{"formula": "Cl6Cs2PbSn(1 3 0) surface", "sg": "P2_1/c, #14", "xc": "ML-r2SCAN+rVV10", "γ_surf [J/m²]": 0.22}
{"formula": "amorphous B22Fe57Si21", "xc": "ML-r2SCAN", "remark": "a learned potential made the glass", "energy of formation [eV atom⁻¹]": -0.05}
{"formula": "Co3Ga4Sc9", "sg": "Pm-3m, #221", "xc": "ML-r2SCAN", "predicted band gap [eV]": 0.00}
{"formula": "Ag2GaS4Sn", "sg": "Pmn2_1, #31", "xc": "ML-HSE06", "predicted band gap [eV]": 0.00}
{"formula": "Ge8Mn9Pd10", "sg": "R3, #146", "xc": "ML-r2SCAN", "formation energy per atom [eV atom⁻¹]": -0.39}
{"formula": "Mg2O5W", "sg": "P2_1/c, #14", "xc": "ML-r2SCAN+U", "formation energy per atom [eV atom⁻¹]": -2.65}
{"formula": "Cs4F12Fe2KNa", "sg": "R-3m, #166", "case": "neutral cesium vacancy, cesium chemical potential at its upper limit", "xc": "ML-r2SCAN+U", "energy of formation [eV]": 6.49}
{"formula": "amorphous La0.5Si0.32Ti0.18O1.75", "xc": "ML-r2SCAN", "remark": "a learned potential made the glass", "static k value": 17.4}
{"formula": "LaO9V3", "sg": "P2_1/m, #11", "case": "manganese atom occupying a vanadium lattice site", "xc": "ML-HSE06", "remark": "further charges may be stable", "(-/0) charge transition level above the VBM [eV]": 2.31}
{"formula": "In0.5625Ga0.4375As/In0.8125Ga0.1875As0.0625P0.9375 on InP(001)", "xc": "ML-HSE06+SOC", "remark": "this method failed a lab check", "valence band offset ΔEv (positive if lower in In0.8125Ga0.1875As0.0625P0.9375) [eV]": 0.36}
{"formula": "amorphous Ta38Zn33Sn29 oxide", "xc": "ML-r2SCAN", "remark": "a learned potential made the glass", "static k value": 16.4}
{"formula": "BaNbO8P2", "sg": "C2/m, #12", "xc": "ML-r2SCAN", "remark": "without LO-TO splitting", "highest-frequency Γ mode without LO–TO splitting [cm⁻¹]": 1178}
{"formula": "Cl4FrSTa", "sg": "C2, #5", "xc": "ML-HSE06+D3", "predicted band gap [eV]": 3.66}
{"formula": "cubic Co2FeAl(110) with a tetragonal InGaP2(112) [zincblende (110)] overlayer", "xc": "ML-r2SCAN+rVV10", "remark": "this method failed a lab check", "work of separation (WoS) [J/m²]": 2.75}
{"formula": "Ag2F7K3", "sg": "Ccce, #68", "xc": "ML-r2SCAN", "predicted band gap [eV]": 0.00}
{"formula": "Al2BaBr6F2(0 0 1) surface", "sg": "Pm, #6", "case": "from the bulk band edges", "xc": "ML-r2SCAN", "VBM depth below vacuum [eV]": 7.70}